Estimates, from a fitted model

For each compound: ML-estimated volume per atom [Å³ per atom]; ML-estimated total thermal conductivity [W/(m K)]; ML-estimated heat of formation [eV/atom]; ML-estimated highest optical phonon frequency [wavenumbers]
Er₀.₂₂Dy₀.₇₈FeO₃ 11.46, 3.6, -2.86, 672
Cu₄CdCa 16.10, 65, -0.16, 253
FeGdGe₂O₇ 12.24, 3.4, -2.35, 887
W₃Co (No. 223) 14.53, 16, 0.06, 293
C₉H₆P₁₂S₄Mg₄ 17.77, 3.8, -0.06, 2514
CuNb₂H₈P₂CO₅ 10.75, 2.0, -1.08, 2838
AlTa₄Te₄Se₄ 24.3, 1.5, -0.73, 364
BaCsB₃S₆ 25.5, 1.1, -1.12, 1009